Estimates for ideal, clean interfaces

## ScTaO₄(110) with an Y₃Ge₄(001) overlayer
ML-r²SCAN+rVV10 results
remark: this method failed a lab check: work of separation
ideal work of separation (W_sep): 1.39 J/m²

## Cr(110)–tugarinovite-structured WO₂(111) interface
ML-r²SCAN+rVV10 results
remark: this method has passed no lab check, and failed one on pairs that react
separation work: 2.92 J/m²

## Ag(100) with a Zr₂Ni(101) overlayer
ML-r²SCAN+rVV10 results
ideal work of separation (W_sep): 2.65 J/m²

## Al₄CO₄(110) with a Ti₃AlC₂(0001) overlayer
ML-r²SCAN+rVV10 results
remark: this method failed a lab check: work of separation
ideal work of separation (W_sep): 1.81 J/m²

## Ca₂V₂O₇(001) with a Mo(110) overlayer
ML-r²SCAN+rVV10 results
remark: this method failed a lab check: work of separation
ideal work of separation (W_sep): 1.85 J/m²

## Pm-3m Ni3Si(110) on Pnma BaBr2(100)
ML-r²SCAN+rVV10 results
remark: this method failed a lab check: work of separation
ideal work of separation (W_sep): 1.01 J/m²

## Sc(0001)–GeO₂(110) (rutile type) interface
ML-r²SCAN+rVV10 results
remark: this method failed a lab check: a work of adhesion's change between two substrates
separation work: 3.59 J/m²

## ZnP₂(001) with a CdCN₂(01-12) overlayer
ML-r²SCAN+rVV10 results
ideal work of separation (W_sep): 0.67 J/m²

## P63/mmc Ru2B3(10-11) on Fm-3m Rh(100)
ML-r²SCAN+rVV10 results
ideal work of separation (W_sep): 5.22 J/m²

## Co₂Al₉(101) with a PtSi(100) overlayer
ML-r²SCAN+rVV10 results
ideal work of separation (W_sep): 3.38 J/m²

## BaZnO₂(01-12) with a TbAs(100) overlayer
ML-r²SCAN+rVV10 results
remark: this method failed a lab check: work of separation
ideal work of separation (W_sep): 1.26 J/m²

## SiO₂(100) [P4₁2₁2] with a Mo₃Ga(110) overlayer
ML-r²SCAN+rVV10 results
remark: this method failed a lab check: work of separation
ideal work of separation (W_sep): 3.12 J/m²